Q: What does ML-HSE06 give for LuInF6 [P21/m, monoclinic]?
A: The high-frequency dielectric constant ε∞ is 2.29.

Task: estimate the ML-r²SCAN+rVV10 result for an AgAlO2(10-10) (P63/mmc)/CdSe(110) (F-43m) stack, coincidence cell 3 (remark: this method failed a lab check).
Answer: work per unit area to separate the interface into two free surfaces 0.49 J m-2

Q: What does ML-r²SCAN with HSE06's shift give for (Nb2O5)0.361(ZrO2)0.639 glass (remark: a learned potential made the glass; this method failed a lab check)?
A: The estimated Eg (Tauc) is 4.29 eV.

Task: estimate the ML-r²SCAN result for a neutral iron-site vacancy (VFe) in LaCoFe2 [Cmcm, orthorhombic] (iron-rich environment).
Answer: energy of formation 0.98 eV

Task: estimate the ML-r²SCAN+rVV10 with HSE06 band edges result for F-43m InSb(110) on Fd-3m Si(110), fit 2.
Answer: VBM of InSb relative to Si 0.14 eV

Q: What does ML-r²SCAN give for ScPt3Ga2 [P-3m1, trigonal]?
A: The bulk modulus B is 166 GPa.

Task: estimate the ML-r²SCAN result for Si0.7Al0.3O1.064N0.524 glass (remark: a learned potential made the glass).
Answer: estimated E_gap (incl. tail states) 3.73 eV

Q: What does ML-r²SCAN+rVV10 with HSE06 band edges give for the monolayer PtS2/Co(0001) interface (remark: this method failed a lab check)?
A: The barrier height ΦBn is 1.18 eV.

Task: estimate the ML-r²SCAN result for a (110)-oriented eta-carbide-type Zr4Rh2O surface.
Answer: γ_surf 1.96 J m-2

Q: What does ML-r²SCAN with HSE06's shift give for Ge30Sb15Te49S6 glass (at.%) (remark: a learned potential made the glass; this method failed a lab check)?
A: The estimated Eg (Tauc) is 0.53 eV.

Task: estimate the ML-r²SCAN+rVV10 result for a (0001)-oriented Hf19C16P4 surface [P-3m1, trigonal].
Answer: work function 5.78 eV

Q: What does ML-HSE06 with spin-orbit coupling give for YIn2S4 [Imma, orthorhombic]?
A: The estimated band gap is 0.00 eV.

Q: What does ML-r²SCAN+rVV10 with HSE06 band edges give for a ThP(100) (Fm-3m) contact on PtP2(100) (Pa-3) (remark: this method failed a lab check)?
A: The barrier height ΦBn is 1.02 eV.

Task: estimate the ML-r²SCAN result for a (110)-oriented Zn5Bi8Mn4O21 surface [I4/m, tetragonal].
Answer: VBM depth below vacuum 3.86 eV

Task: estimate the ML-r²SCAN result for a neutral oxygen-site vacancy (VO) in Sc6Ir2O [Fm-3m, cubic] (oxygen-rich environment).
Answer: energy of formation 6.29 eV

Task: estimate the ML-r²SCAN result for Mn2Co4CN [R-3m, rhombohedral].
Answer: formation enthalpy -0.02 eV/atom